* YMg2Ga9 (R-3m): ML-r2SCAN meta-GGA plasma energy ħω_p 5.6 eV
* Au2SnBi (Pmmn): ML-r2SCAN+rVV10 plasma energy ħω_p 6.6 eV